The ML-estimated thermal conductivity characteristic of Ba2P2Zn [Cmc2_1] is 3.78 W/m·K.
The ML-estimated thermal conductivity characteristic of Zr0.8Ti0.2CoSb is 12.9 W/m·K.
The ML-estimated thermal conductivity characteristic of BeAl1.99Cr0.01O4 is 33.4 W/m·K.
The ML-estimated thermal conductivity characteristic of As2BeSn is 6.6 W/m·K.